Machine-learning estimates for real and hypothetical materials (not simulated directly):

formula	functional	remark	electron Schottky barrier [eV]
YSn3/InAlAs2(110) stack	ML-r2SCAN with HSE06 band edges	this method failed a lab check	0.5
Hf5Sn3 on O-terminated diamond(001)	ML-r2SCAN with HSE06 band edges	this method failed a lab check	2.8
Hf5Si3/β-Ga2O3(100) stack	ML-r2SCAN with HSE06 band edges	this method failed a lab check	0.1
YIn on Cd2SeTe(001)	ML-r2SCAN with HSE06 band edges	this method failed a lab check	-0.3
Pd5In3 on α-Ga2O3(0001)	ML-r2SCAN with HSE06 band edges	this method failed a lab check	1.6
LaSi/Ge(111) stack	ML-r2SCAN with HSE06 band edges	this method failed a lab check	0.5
Nb3In/diamond(100) stack	ML-r2SCAN with HSE06 band edges	this method failed a lab check	3.9
LaPt2/AlP(001) stack	ML-r2SCAN with HSE06 band edges	this method failed a lab check	0.6
La5Si3 on c-BN(110)	ML-r2SCAN with HSE06 band edges	this method failed a lab check	2.3
LaRu2/GaAs(110) stack	ML-r2SCAN with HSE06 band edges	this method failed a lab check	0.6
Hf2Ga/F-terminated diamond(100) stack	ML-r2SCAN with HSE06 band edges	this method failed a lab check	0.5
MoP/GaP(100) stack	ML-r2SCAN with HSE06 band edges	this method failed a lab check	1.2